Surrogate-model predictions

the InTaO₄(010)/K₃As(0001) interface was studied in ML-r2SCAN+rVV10, where its work of separation equals 0.84 J/m².
Within ML-r2SCAN+rVV10, Fm-3m Pd(100) on P6/mmm HfB2(0001) is found to have a work of separation of 6.15 J/m².
the KI(100)/cubic CdS(110) interface was studied in ML-r2SCAN+rVV10, where its work of separation equals 0.26 J/m².
the LiOH(001)/BiI₃(011̄2) interface was studied in ML-r2SCAN+rVV10, where its work of separation equals 0.19 J/m².